Properties predicted by machine learning for known or invented materials:

a β-Al0.25In0.5Ga1.25O3/β-AlGa0.5In0.5O3 heterostructure on β-In0.5Ga1.5O3(001) was studied in an ML model of a dielectric-dependent hybrid + SOC (remark: this method failed a lab check), where its VBM of β-Al0.25In0.5Ga1.25O3 relative to β-AlIn0.5Ga0.5O3 equals 0.19 eV.
amorphous S oxynitride with 76% N was studied in ML-r2SCAN+rVV10 (remark: a learned potential made the glass), where its energy of formation equals -0.51 eV atom⁻¹.
Within ML-r2SCAN and r2SCAN+rVV10, orthorhombic Ca1 I3 Rb1 (No. 62) is found to have a high-frequency dielectric constant of 3.26.
cubic Al1 Ca3 La1 Sb4 (No. 218) was studied in ML-r²SCAN, where its enthalpy of formation equals -1.07 eV atom⁻¹.
orthorhombic Co1 Mg3 S3 Te1 (No. 21) was studied in ML-r2SCAN+rVV10, where its enthalpy of formation equals -1.15 eV atom⁻¹.
Within ML-r2SCAN with HSE06's shift, non-crystalline B0.51Ti0.49OxNy (N/(N+O) = 0.14) (remark: a learned potential made the glass; this method failed a lab check) is found to have a predicted Tauc band gap of 3.73 eV.
Within ML-RPBE, the (10-14) surface of Sr2Mg3Al (R-3m) is found to have an energy of carbon adsorption with the revised Perdew–Burke–Ernzerhof (RPBE) functional of 2.62 eV.
KCu3In2 (P6/mmm) was studied in ML-r²SCAN, where its B0 equals 57 GPa.
Mo with K in solid solution (850 K) was studied in ML-r²SCAN, where its Gibbs free energy of grain boundary segregation equals -2.24 eV.
tetragonal Fe1 Mn4 Rh5 (No. 123) was studied in ML-r²SCAN, where its ωp equals 4.28 eV.
Within ML-r²SCAN, FrMgSb (P63/mmc) is found to have an average LTC at 300 K excluding isotope scattering, from r2SCAN Boltzmann transport calculations of 1.98 W m⁻¹ K⁻¹.
Within ML-r2SCAN+rVV10, the (10-10) surface of ZnS (P63mc) (from the bulk band edges) is found to have an ionization energy of 6.45 eV.
A (1 2 0) slab of orthorhombic Cd1 Ge1 Li2 S2 Te2 (No. 31) was studied in ML-r²SCAN, where its specific surface energy equals 0.28 J m⁻².
A (01-12) slab of rhombohedral Fe2 O3 (No. 167) was studied in ML-r2SCAN+U+rVV10, where its ionization energy equals 6.13 eV.
Within ML-r2SCAN with hybrid band edges, a-Be0.7Hf0.3O1.3 on top of WS2 monolayer (remark: a learned potential made the glass; this method failed a lab check) is found to have a CBM of Be0.7Hf0.3O1.3 relative to WS2 of 2.70 eV.
CrGaN (P3m1) was studied in ML-PBEsol + SOC, where its room-temperature resistivity equals 42.1 μΩ-cm.
phase III Na2SO4 was studied in ML-HSE, where its static εr equals 6.47.
the Ti2AlN(0001) (P63/mmc)/CaSO4(010) (Cmcm) interface was studied in ML-r2SCAN+rVV10 with HSE06 band edges (remark: this method failed a lab check), where its n-type Schottky barrier height equals 2.48 eV.
Within ML-HSE06 + SOC, a Ge0.5Si0.5/Mg0.4375Hg0.5625S heterostructure on Zn0.4375Mg0.5625Se(001) (remark: this method failed a lab check) is found to have a CBM of Hg0.5625Mg0.4375S relative to Si0.5Ge0.5 of -0.36 eV.
a-B0.6Ti0.4O1.7 on top of MoS2 monolayer was studied in ML-r2SCAN with hybrid band edges (remark: a learned potential made the glass; this method failed a lab check), where its CBM of B0.6Ti0.4O1.7 relative to MoS2 equals 1.14 eV.
Within ML-r²SCAN, rhombohedral Ga2 O3 Te9 Y6 (No. 148) is found to have a mean linear CTE at 300 K of 11.7 ppm/K.
triclinic Ga2 In5 Mg2 (No. 2) was studied in ML-r²SCAN, where its predicted bandgap equals 0.00 eV.
A neutral Ga vacancy in Y6GaBa5 (C2/m) (Ga-rich) was studied in ML-r2SCAN+rVV10, where its formation energy equals 1.99 eV.
orthorhombic Co1 Ga6 Ni5 (No. 71) was studied in ML-r²SCAN, where its predicted bandgap equals 0.00 eV.
Within ML-HSE, orthorhombic Hf3 O13 Pb4 Se1 (No. 44) (remark: without LO-TO splitting) is found to have a highest optical phonon frequency at Γ of 826 1/cm.
Within ML-r2SCAN+rVV10, non-crystalline Ge0.53Si0.24W0.14Ti0.09O2.14 (remark: a learned potential made the glass) is found to have a dens. of 3.62 g/cc.
Within ML-r²SCAN, the (111) surface of Nb3Mn (Fm-3m) is found to have a WF of 3.72 eV.
TiSi2(001) (Cmcm) on top of CdGeAs2(110) (I-42d) was studied in ML-r2SCAN+rVV10 (remark: this method failed a lab check), where its ideal work of separation equals 1.29 J m⁻².
A vacant O site in orthorhombic F1 Li1 O1 Sr1 (No. 62) was studied in ML-DD-RSH-CAM (remark: further charges may be stable), where its (0/+1) thermodynamic transition level above the valence band edge equals 5.37 eV.
A (1 1 0) slab of cubic As1 Ga1 (No. 216) was studied in ML-r²SCAN, where its DFT-r2SCAN COOH adsorption energy equals -0.08 eV.
amorphous Al70Zr14Hf12Si4 oxide was studied in ML-r²SCAN (remark: a learned potential made the glass), where its low-frequency dielectric constant equals 11.6.
Within ML-r²SCAN, hexagonal La5 P1 Si3 (No. 193) is found to have a rigidity modulus of 33.9 GPa.